Values estimated by a neural network for possibly hypothetical materials (not simulated directly):

Formula & Symmetry & Theory & Cohesive energy (E$_{coh}$) [eV atom⁻¹] \\
\hline
CdMgSn$_2$Sb$_4$ & I$\bar{4}$2m & ML-r2SCAN+rVV10 & 2.75 \\
Ba$_2$Pd$_7$ & R$\bar{3}$m & ML-r2SCAN+rVV10 & 4.39 \\
Ca$_5$GeSb$_2$ & Pnma & ML-r2SCAN+rVV10 & 3.63 \\
Th$_2$BeSn$_4$C$_3$ & R$\bar{3}$m & ML-DFT-r2SCAN & 5.41 \\
Zr$_2$InGa & P$\bar{6}$2m & ML-DFT-r2SCAN & 4.65 \\
LuMoN3 & Pmc21 & ML-DFT-r2SCAN & 5.91 \\
Ge$_{10}$H$_5$K$_2$N$_3$O$_4$ & Cc & ML-r2SCAN+rVV10 & 3.98 \\
BaGaSe$_3$ & P2$_1$/c & ML-r2SCAN+rVV10 & 3.96 \\